Provenance: each value below was estimated by a machine-learned model emulating the named method, and none was calculated or measured. Some random noise has been added.

In the surrogate r2SCAN description of interstitial O at the interface that Si(100) forms with a-Ba0.8La0.2O1.1 (remark: an idealized interface; a learned potential made the glass), the segregation energy (dopant energy at the best interface site minus that inside the semiconductor) is -0.9 eV.
The surrogate r2SCAN prediction for the best-site segregation energy (interface minus semiconductor interior) of the PtGe/Si(100) heterointerface hosting a single Ga atom replacing Si (remark: an idealized interface) is -0.78 eV.
Checked the surrogate r2SCAN+rVV10 relaxed work of separation (impurity left on the energetically preferred surface) for AlF3(01-12) coated with Cu(111), with S at a dose of 6.9e14 cm^-2 at the boundary (remark: this method failed a lab check: a work of adhesion's change between two substrates) and got 0.3 J/m2.
The binding energy (positive if they attract) (between neutral defects) that surrogate HSE06 assigns to a defect pair of a substitutional Re impurity and a substitutional Zn impurity (ReGe–ZnGe) in germanium is -0.1 eV.
Checked the surrogate r2SCAN segregation energy (energy change on moving the dopant from inside the semiconductor to its most stable interface site) for the Pt_i defect in the interfacial region of Be (hcp)/Ge(111) (remark: an idealized interface) and got -0.6 eV.
